Au$_4$InZr$_5$ (P4/mmm, tetragonal) was studied in ML-r2SCAN meta-GGA, where its ε″ (interband, 0.75 eV) equals 45.
Within ML-r2SCAN meta-GGA, GePd$_9$Y$_2$ (P4/mmm, tetragonal) is found to have an ε″ (interband, 0.5 eV) of 45.
Within ML-r2SCAN meta-GGA, BaPtGaFe2 (I4mm) is found to have an ε″ (interband, 2 eV) of 17.
Within ML-r2SCAN meta-GGA, double perovskite AlO$_6$SbSr$_2$ is found to have a vibrational contribution to the free energy at 50 K of 65 meV atom⁻¹.
Cl$_5$PbTl$_3$ (P4$_1$, tetragonal) was studied in ML-r²SCAN+rVV10, where its minimum phonon thermal conductivity equals 0.28 W m-1 K-1.
Ga$_{13}$Ir$_2$Rh$_3$Sr$_4$ (P3m1, trigonal) was studied in ML-r2SCAN meta-GGA, where its plasma frequency along the direction where it is highest equals 3.5 eV.
AgCs$_2$F$_6$Sc (P$\bar{3}$m1, trigonal) was studied in ML-r2SCAN meta-GGA, where its highest LO frequency of the IR-active modes equals 554 cm⁻¹.
Within ML-r²SCAN+rVV10, a film of CsCl-type HoMg (110) on monoclinic As$_2$Te$_3$ (100), fit 2 is found to have an interface dipole Δ of -0.6 eV.